{"formula": "Ag3Y13", "sg": "P-6m2", "xc": "ML-r2SCAN", "ε_2^inter(5 eV)": 4.05}